Estimated by a model fitted to DFT

Within ML-predicted HSE06, S at a site normally held by O and an extra Na atom between lattice sites side by side in rutile GeO2 is found to have an energy released by the reaction S_O(+2) + Na_i(+1) → S_O–Na_i(+3) of -0.36 eV.